Estimates from a network trained on simulations (not first-principles results)

ML-DFT (r2SCAN) predicts that a dilute Cu solute in Ta [Im-3m] has a solution energy E_sol (elemental solute reference) of 0.69 eV. ML-r²SCAN+rVV10 predicts that a dilute Cr solute in rhombohedral bismuth (Bi) [R3̄m, no. 166] has a solution energy E_sol (elemental solute reference) of 1.63 eV.